Task: estimate the ML-r2SCAN meta-GGA result for a Ga1 I7 Se1(010) slab [No. 7].
Answer: surface energy 0.05 J/m²